RbSbH2Cl8 [P2/m] | ML-r²SCAN+rVV10 | hole mass 5 m_e